Estimates, from a fitted model

# ML-estimated room-temperature thermal conductivity [W/m·K]; ML-estimated enthalpy of formation from the elements [eV atom⁻¹]; ML-estimated volume per atom [Å³/atom]
In3AsPd3Se9, 1.4, -0.45, 24
Li2HoLuF8, 3.7, -4.02, 11.8
Hg0.5Cd2.5P2, 1.6, -0.16, 23
V0.08Ta0.92Se3, 1.7, -0.73, 22
Ba2GaN2Br, 1.6, -1.26, 24
Cs0.9Rb0.1SbSe2, 0.59, -0.76, 35
Er2Na3H3SO9, 1.3, -2.35, 11.6
Zn4GeAs4, 2.6, -0.24, 21